Neural-network predictions for real and hypothetical materials (not first-principles results)

When Mg5InSc (C2/c) is calculated with ML-r²SCAN, the cohesive energy is 2.2 eV atom⁻¹.
We ran ML-r²SCAN on AcH(SeN2) (P21/m) and found that its spin-orbit-corrected cohesive energy E_coh is 4.6 eV atom⁻¹.
When BiTi2O2 (I4/mmm) is calculated with ML-r²SCAN, the imaginary part of the interband dielectric function at 2 eV is 13.
We ran ML-r²SCAN on Rb2YAcO4(001) surface (P2/m) (from the bulk band edges) and found that its conduction band minimum below the vacuum level is -1.2 eV.
When IrPt3Cu2 (P4/mmm) is calculated with ML-r²SCAN, the bare intraband plasma frequency ħω_p is 6.1 eV.
We ran ML-r²SCAN on Ga3Zn2 (P42/mnm) and found that its elastic tensor component C44 is 18 GPa.
We ran ML-HSE on Be9C3N2 (P2/m) and found that its predicted minimum direct band gap is 2.6 eV.
We ran ML-r2SCAN+rVV10 on Cu2MoO4(SO3) (P21/c) and found that its spacing between the uppermost valence band and the next one of like spin is 0.00 eV.
We ran ML-r²SCAN on InCo3AgPd6Pt2 (C2/m) and found that its imaginary part of the interband dielectric function at 5 eV is 5.4.
We ran ML-r²SCAN on Y2Ag4Al3 (Fmmm) and found that its reflectivity at 650 nm is 59 %.
We ran ML-r²SCAN on Ca12Mg5Si3N4 (P-1) and found that its imaginary part of the interband dielectric function at 3 eV is 9.
We ran ML-r2SCAN+rVV10 on K2MnS2 (Ibam) and found that its elastic tensor component C11 is 43 GPa.
We ran ML-r²SCAN on Ca7Pd(BO3)6 (R-3) (at T = 300 K) and found that its volumetric specific heat at constant volume is 2.4 MJ/(m³ K).
We ran ML-r²SCAN on AgNi3Se8 (C2/m) and found that its reflectivity at 633 nm is 62 %.
When a film of SnS2 (0001) on MgRh2O4 (110) is calculated with ML-r2SCAN+rVV10 with HSE06 band edges, the conduction band offset ΔEc (positive if lower in the substrate) is -1.5 eV.
When La3HfRh2 (Pmc21) is calculated with ML-r²SCAN, the formation energy E_f calculated with spin–orbit coupling (SOC) is -0.5 eV atom⁻¹.